{"formula": "cubic ZnSe(100) on a cubic AlSb(110) substrate", "xc": "ML-r2SCAN+rVV10 with HSE06 band edges", "valence offset (film less substrate) [eV]": -1.01}